| Formula | Symmetry | Case | Theory | Remark | Result |
|---|---|---|---|---|---|
| a-SnO$_2$-La$_2$O$_3$ (molar ratio 75.8:24.2) | - | - | ML-hybrid DFT (HSE06) | a learned potential made the glass | predicted gap with tail states 4.05 eV |
| Co(0001) on WO3(001) (monoclinic tungsten trioxide structure) | - | - | ML-r2SCAN+rVV10 with HSE06 band edges | - | electron barrier 0.19 eV |
| Ti$_3$Ge(310) surface | Pm-3m, No. 221 | - | ML-r2SCAN+rVV10 | - | surface energy 2.16 J/m² |
| Pd | Fm-3m | dilute Ru solute | ML-DFT (r2SCAN) | - | heat of solution from its element 0.49 eV |
| junction between In$_{0.5}$Ga$_{0.5}$As$_{0.8125}$P$_{0.1875}$ and MgSe$_{1-x}$Te$_x$ (x = 0.1875) (substrate: InAs(001)) | - | - | ML-HSE06 with spin–orbit coupling | this method failed a lab check | hole barrier from the first layer into the second 1.33 eV |
| NaPaP$_2$ | R-3m, No. 166 | - | ML-r2SCAN+rVV10 | - | hole mass 1.66 m_e |
| C$_{49}$-TiSi$_2$ contact to AlP(110) | - | - | ML-DFT (r2SCAN) | - | interface energy 1.20 J/m² |
| Ti$_2$AlC(0001) on top of BaMg$_2$Sb$_2$(0001) | - | - | ML-r2SCAN+rVV10 | this method failed a lab check | work of separation 2.11 J/m² |
| CsMnSn3O8 | P1 | (201) surface, from the bulk band edges | ML-r2SCAN+U | - | ionization potential 5.48 eV |
| a-Ge$_{0.53}$Ti$_{0.34}$Y$_{0.13}$O$_{1.03}$N$_{0.6}$ | - | - | an ML model of a learned potential | - | density 4.40 g/cm³ |
| Rh$_5$AgIn$_4$ | P4/mmm, No. 123 | - | ML-hybrid DFT (HSE06) | - | predicted band gap 0.00 eV |
| Bi(0001) on Sr-ended SrHfO3(101) (orthorhombic perovskite structure) | - | - | ML-r2SCAN+rVV10 | this method failed a lab check | work of separation 0.38 J/m² |
| MnIrCa2 | Fm-3m | (311) surface | ML-DFT (r2SCAN) | - | work function 2.74 eV |
| RaSiO$_3$ | Pm-3m, No. 221 | - | ML-DFT (r2SCAN) | - | formation energy -2.53 eV per atom |
| Li$_2$MgGeS$_4$ | Pmn2$_1$, No. 31 | - | ML-r2SCANh | - | static dielectric constant 6.50 |
| TlCdBr$_3$ | P6$_3$/mmc, No. 194 | - | ML-r2SCAN+U+rVV10 and HSE06 | - | static dielectric constant 15.6 |
| AgFe$_2$AsTe$_2$ | I-4m2, No. 119 | - | ML-r2SCAN+rVV10 | - | mean electron effective mass 1.76 electron masses |
| MgCdTeS | R3m, No. 160 | substitutional As impurity at the Te site, at the defect's most favorable μ limit | ML-r2SCAN+rVV10 with HSE06 band edges | further charges may be stable | formation energy with Fermi level in mid gap 0.30 eV |
| Y$_3$Mn$_8$V$_4$Ni$_6$ | P6$_3$mc, No. 186 | - | ML-DFT-PBEsol | - | bulk modulus 170 GPa |
| SrRhSi$_3$ | I4mm, No. 107 | - | ML-DFT (r2SCAN) | - | predicted band gap 0.00 eV |
| La$_5$Fe$_2$B$_3$Pt$_3$ | R-3m, No. 166 | - | ML-DFT-PBEsol | - | predicted band gap 0.00 eV |
| Cu2Ca(PO4)2 | P1 | at 300 K | ML-DFT (r2SCAN) | - | isotopically pure lattice thermal conductivity 2.77 W/(m K) |
| Al$_6$Ni$_6$Pd$_2$Pt | Amm2, No. 38 | - | ML-DFT-PBEsol | - | predicted band gap 0.00 eV |
| a-Zr$_{0.53}$Al$_{0.31}$Hf$_{0.16}$O$_{1.41}$N$_{0.29}$ | - | - | ML-r2SCAN with HSE06's shift | a learned potential made the glass; this method failed a lab check | predicted Tauc gap 3.96 eV |
| Sc$_2$InSb$_3$ | P-4m2, No. 115 | - | ML-DFT (r2SCAN) | - | resistivity at 300 K 32.5 μΩ cm |
| burpalite (Na$_2$CaZrSi$_2$O$_7$F$_2$) | - | - | ML-DFT (r2SCAN) | - | electronic permittivity 2.71 |
| Ba21C2Zn6 | Fm-3m | (331) surface | ML-DFT (r2SCAN) | - | surface energy 0.35 J/m² |
| NiPd$_3$Cu$_4$ | Im-3m, No. 229 | - | ML-DFT (r2SCAN) | - | predicted band gap 0.00 eV |
| junction between AgNb$_x$Sb$_{1-x}$O$_3$ (x = 0.75) and CaHfO$_3$ (substrate: SrTiO$_3$(001)) | - | - | an ML model of a dielectric-dependent hybrid with spin–orbit coupling | this method failed a lab check | electron barrier from the first layer into the second 3.32 eV |
| Ag$_2$AlGaS$_4$ | I-4, No. 82 | neutral Ga-site vacancy, gallium chemical potential at its upper limit | ML-DFT (r2SCAN) | - | formation energy 4.93 eV |
| Ag$_2$MgSiSe$_3$S | Cm, No. 8 | substitutional Ga impurity at the Mg site | ML-r2SCAN with HSE06 band edges | further charges may be stable | transition level above valence band (0/-1) 1.58 eV |
| Ba$_{12}$YAu$_6$ | R-3, No. 148 | - | ML-DFT (r2SCAN) | - | resistivity at 300 K 176 μΩ cm |